The following values are all machine-learning estimates of the named functional's results, rather than calculations or measurements. Some random noise has been added.

For a system consisting of Sb occupying one O site and a single Ca atom replacing Be side by side in wurtzite BeO, the surrogate HSE06 neutral-pair binding energy (positive when the pair is more stable than its separate neutral parts) is about -1.0 eV.
With the surrogate HSE06 functional, the neutral-pair binding energy for a defect pair in monolayer MoTe2 with Ga on the Te sublattice next to the V_Mo defect works out to 1.1 eV.
For a single GaIn3V defect in germanium (remark: all defects neutral), the overall binding energy at the surrogate HSE06 level of theory is 4.11 eV.
The surrogate HSE06 data give the binding energy (drop in energy from two distant neutral defects to one neutral pair) for a single C interstitial adjacent to W on the Si sublattice in SiGe, ordered as zinc blende (the real alloy is random) as 2.8 eV.
For Ta2C(01-12) (anti-CdI2 structure) covered first with H at a coverage of 1/4 ML and then with Zn(0001) (remark: this method has passed no lab check, and failed one on pairs that react), we find the surrogate r2SCAN+rVV10 relaxed interfacial work of separation to be 2.3 J/m2.
For Te at a site normally held by O and the Pd-on-Zn substitution side by side in ZnO, the binding energy (cost of moving the two defects far apart, all species neutral) expected from surrogate HSE06 is about 1.19 eV.
The surrogate HSE06 prediction for the pair dissociation energy (energy needed to split the neutral pair into isolated neutral defects) of the first-neighbour pair formed by the Cd_Ge substitutional defect and Cl substituting for Ge in germanium is 2.1 eV.
Our surrogate HSE06 estimate of the interstitial trapping energy (energy before capture minus energy after, neutral charge states throughout) for the Au interstitial attached to the vacancy-centred BV cluster in germanium is 4.40 eV.
The value we adopt for the surrogate HSE06 binding energy (cost of moving the two defects far apart, all species neutral) of the C_i defect trapped at a vacancy left by a missing Hf atom in HfO2 (Pca21) is about 8.1 eV.
When a complex of the C-on-O substitution and one Ag atom in an interstitial position at nearest-neighbour separation in rutile SnO2 is treated with surrogate HSE06, the pairing energy (isolated neutral defects minus neutral pair, positive if bound) is 2.3 eV.
In the case of the first-neighbour pair formed by substitutional Li on the Ca site and the Cd_Ca substitutional defect in CaF2 (Fm-3m), the pair binding energy (energy of the isolated neutral defects minus that of the neutral pair) from surrogate HSE06 is 1.0 eV.
Within the surrogate r2SCAN+rVV10 approximation, the work of separation (relaxed separated slabs minus the joined interface, per unit area, with the impurity on its preferred side) for La(001) on Hf-ended SrHfO3(101) (orthorhombic perovskite structure) with C at 5.3 atoms per nm² where the two meet (remark: this method failed a lab check: a work of adhesion's change between two substrates) takes the value about 1.8 J/m2.
In surrogate r2SCAN, the segregation energy (final minus initial energy as the dopant leaves the semiconductor interior for the best interface site) associated with Fe at an interstitial site at the plane of contact between Ir2Si and Si(111) (remark: an idealized interface) is about -1.8 eV.
We consider Zr5Si3 on Ge(110) with an extra H atom between lattice sites at the interface (remark: an idealized interface), for which the surrogate r2SCAN solute segregation energy (energy with the dopant at its preferred interface site less that with it in the semiconductor) is about -1.86 eV.
If you need the interfacial segregation energy for the B interstitial at the interface of SiGe(001) with an overlayer of Hf2Si (remark: an idealized interface), surrogate r2SCAN gives -4.05 eV.
With the surrogate r2SCAN functional, the segregation energy per dopant atom for one P atom in place of a host Si atom at the plane of contact between Ba (bcc) and Si(001) (remark: an idealized interface) works out to -0.51 eV.
The surrogate HSE06 number for the neutral-interstitial binding energy of the complex formed when W at an interstitial site joins the As3V complex in silicon is 1.9 eV.
The value we adopt for the surrogate r2SCAN segregation energy (negative when the best interface site is more stable than a site inside the semiconductor) of Pd at an interstitial site at the Nb3Sn/Si(110) interface (remark: an idealized interface) is -2.46 eV.
